Estimated by a model fitted to DFT

Formula; Space group; Case; Method; Result
C; Fd-3m; Mg on C's site next to Zn on C's site; estimated HSE06; binding energy of the complex (positive = bound) for (Mg_C-Zn_C)⁻ formed from Mg_C⁰ + Zn_C⁻ 5.71 eV
zinc-blende GaAs; F-43m; Hf atom occupying a Ga lattice site next to a Re atom occupying a Ga lattice site; ML-estimated HSE06; binding energy of the complex (positive = bound) for neutral pair from neutral constituents 0.54 eV
4H-SiC; P63mc; N on C's site next to Sc on C's site; ML-HSE06; binding energy of the complex (positive = bound) for neutral pair from neutral constituents 2.44 eV
Si-I; -; substitutional S dopant next to Ni at an interstitial site; ML-predicted HSE06; binding energy of the complex (positive = bound) for (S_Si-Ni_i)⁰ formed from S_Si⁰ + Ni_i⁰ 0.43 eV
wurtzite ZnO; -; Ge atom occupying a Zn lattice site next to a Mn atom occupying a Zn lattice site; ML-predicted HSE06; binding energy of the complex (positive = bound) for (Ge_Zn-Mn_Zn)⁺ formed from Ge_Zn⁺ + Mn_Zn⁰ 0.31 eV
beta-Ga2O3; -; Mn atom occupying a Ga lattice site next to a Si atom occupying a Ga lattice site; ML-HSE06; binding energy of the complex (positive = bound) for Fermi level at the host's own trapped hole's level -0.59 eV
monoclinic HfO2; P21/c; C atom occupying a Hf lattice site next to a Ta atom occupying a Hf lattice site; ML-HSE06; binding energy of the complex (positive = bound) for neutral pair from neutral constituents 0.96 eV
wurtzite AlN; P63mc; Y atom occupying an Al lattice site next to Cr at an interstitial site; ML-estimated HSE06; binding energy of the complex (positive = bound) for (Y_Al-Cr_i)⁺ formed from Y_Al⁰ + Cr_i⁺ 0.32 eV
monoclinic ZrO2; P21/c; K atom occupying a Zr lattice site next to F at an interstitial site; estimated HSE06; binding energy of the complex (positive = bound) for (K_Zr-F_i)⁴⁻ formed from K_Zr³⁻ + F_i⁻ 0.32 eV
wurtzite GaN; P63mc; Sn on Ga's site next to interstitial Li; surrogate HSE06; binding energy of the complex (positive = bound) for Fermi energy at the valence band edge -0.45 eV
h-BN; P63/mmc; vacancy of N next to interstitial Cl; ML-predicted HSE06; binding energy of the complex (positive = bound) for (V_N-Cl_i)⁰ formed from V_N⁰ + Cl_i⁰ 4.3 eV
diamond-cubic Ge; Fd-3m; Ga on Ge's site next to Mg on Ge's site; surrogate HSE06; binding energy of the complex (positive = bound) for Fermi energy at mid-gap -0.73 eV